# Estimates from a network trained on simulations for materials that may not exist

We ran ML-r2SCAN+rVV10 on monoclinic barium manganese zinc germanide (Ba2Mn2Zn5Ge4) (C2/m, #12) and found that its highest magnetic moment on any atom is 3.9 μ_B.